Estimates, from a fitted model

For each compound: ML-estimated linear thermal expansion coefficient [10⁻⁶/K]; ML-estimated indentation hardness [HV]; ML-estimated formation enthalpy [eV/atom]; ML-estimated mean atomic volume [Å³]; ML-estimated thermal conductivity κ [W/(m K)]
In7S10: 12, 236, -0.74, 23.3, 2.45
Ni0.92Ir0.08: 12, 194, -0.01, 11.22, 70
CaSb4Cl2O6 (P212121): 16, 254, -1.77, 18.86, 1.19
Fe2.8Pb0.2: 12, 444, 0.07, 12.66, 22.0
Sr3Fe2(SiS4)3: 12, 291, -1.36, 22.7, 1.35
Li4FeMo4O15: 13, 394, -2.11, 13.18, 2.03
orthorhombic Al(CoB)2 (Cmmm): 11, 1022, -0.39, 9.00, 21.9
Sn3.5Ge0.5P2.65: 13, 318, -0.12, 23.9, 7.5
P0.81Ag0.19O: 18, 427, -1.63, 14.86, 2.34
Zr2SAl: 9, 457, -1.16, 18.93, 21.1
orthorhombic Zr3SnO8 (Pbcn): 5.9, 1021, -3.33, 11.78, 5.2
As4B2MgSi: 5.0, 1107, -0.19, 17.93, 27.6
Al3BTeO9: 5.4, 1136, -2.66, 10.70, 5.3
YBrO: 17, 297, -3.31, 20.2, 3.88
N0.05P0.95: 11, 431, -0.01, 20.6, 8.9
ZnCdSiO4: 4.5, 599, -2.29, 12.66, 3.69